C₁₁H₁₂N₂O₃Pb [P1̄] / ML-r2SCAN + spin-orbit coupling / hole-band spin splitting 0.00 meV
VCuTl₂S₄ [Fddd] / ML-r2SCAN + spin-orbit coupling / hole-band spin splitting 0.00 meV
Mo₃Cr₃Al₃Mg₆N₁₇ [P1] / ML-r2SCAN + spin-orbit coupling / hole-band spin splitting 0.16 meV
Ru₂BeCa₂O₇ [P4̄2₁m] / ML-r2SCAN + spin-orbit coupling / hole-band spin splitting 0.19 meV
Ca₅Sr₁₅Te₁₆Se₄ [P1̄] / ML-r2SCAN + spin-orbit coupling / hole-band spin splitting 0.00 meV
In₃Au₂AgO₆ [C2/m] / ML-r2SCAN + spin-orbit coupling / hole-band spin splitting 0.00 meV
C₂₄H₂₆N₄ [I4̄m2] / ML-r2SCAN + spin-orbit coupling / hole-band spin splitting 0.00 meV
C₃H₁₀NBr [P2₁/m] / ML-r2SCAN + spin-orbit coupling / hole-band spin splitting 0.00 meV
Ta₄HfBa₃O₁₅ [P4bm] / ML-r2SCAN + spin-orbit coupling / hole-band spin splitting 0.00 meV
Se₁₇H₁₇Sb₃ [P1] / ML-r2SCAN + spin-orbit coupling / hole-band spin splitting 15.69 meV
Ba2GeS2Se2 [P21/m] / ML-r2SCAN + spin-orbit coupling / hole-band spin splitting 0.00 meV
AgFrSb₂S₂ [C2/m] / ML-r2SCAN + spin-orbit coupling / hole-band spin splitting 0.00 meV
Be₅Mg₆Se₁₁ [Cc] / ML-r2SCAN + spin-orbit coupling / hole-band spin splitting 0.38 meV
AuMnCs₂Se₄ [Amm2] / ML-r2SCAN + spin-orbit coupling / hole-band spin splitting 1.59 meV
In₆Mg₂BaO₁₂ [P6̄] / ML-r2SCAN + spin-orbit coupling / hole-band spin splitting 0.02 meV
W₃Se₇Br₄ [P2₁/c] / ML-r2SCAN + spin-orbit coupling / hole-band spin splitting 0.00 meV
C₆H₆ClNO₂S [Cc] / ML-r2SCAN + spin-orbit coupling / hole-band spin splitting 0.03 meV
MgPb2SnBr8 [P2/m] / ML-r2SCAN + spin-orbit coupling / hole-band spin splitting 0.00 meV
AlCF₇ [P1̄] / ML-r2SCAN + spin-orbit coupling / hole-band spin splitting 0.00 meV
PbSn₂Sr₂RaO₉ [C2] / ML-r2SCAN + spin-orbit coupling / hole-band spin splitting 0.74 meV
RbSeBr₃ [P1] / ML-r2SCAN + spin-orbit coupling / hole-band spin splitting 18.34 meV
CeNa₂Cs₂PH₅N₂ [I4/mcm] / ML-r2SCAN + spin-orbit coupling / hole-band spin splitting 0.00 meV
Rb₄H₁₂As₂O₈SeU [C2/m] / ML-r2SCAN + spin-orbit coupling / hole-band spin splitting 0.00 meV
CuAsCl [R-3m] / ML-r2SCAN + spin-orbit coupling / hole-band spin splitting 0.00 meV